crystal	space group	functional	remark	result
sodium(110) [Im3̄m] grown on germanium dioxide (100) [P4₂/mnm]	-	ML-r²SCAN+rVV10	this method failed a lab check	separation work 1.49 J/m2
cubic Ca₆TiO₈	Fm3̄m	ML-r²SCAN, quasi-harmonic to first order	-	α_V/3 at 300 K (r2SCAN) 11.2 ppm/K